a-Ga$_{10}$As$_{51}$S$_{39}$ (at.%) by ML-r2SCAN+D3 (remark: a learned potential made the glass) => estimated gap without tail states 1.57 eV
HfNbSiC [P$\bar{3}$m1, #164] by ML-r2SCAN => estimated band gap 0.00 eV
CoAuAl$_{2}$ [P4/mmm, #123], (101) face by ML-r2SCAN => work function 4.55 eV
RbMgBO$_{3}$ [C2/m, #12] by ML-r2SCAN => electronic permittivity by r2SCAN 2.50